Output of a DFT surrogate (not first-principles results).

1. SrTc2O8 (space group No. 148), 300 K: ML-r2SCAN monoisotopic lattice thermal conductivity 0.80 W m⁻¹ K⁻¹
2. Na2Pb3S4 (space group No. 166), 300 K: ML-r²SCAN+rVV10 monoisotopic lattice thermal conductivity 1.14 W m⁻¹ K⁻¹
3. BaSrCdAs2 (space group No. 36): ML-r²SCAN+rVV10 lattice contribution to the thermal conductivity at room temperature (directional average, single isotope per element, r2SCAN + BTE) 1.85 W m⁻¹ K⁻¹
4. Ca3Ga3TaSi2O14 (space group No. 150), 300 K: ML-r2SCAN monoisotopic lattice thermal conductivity 1.18 W m⁻¹ K⁻¹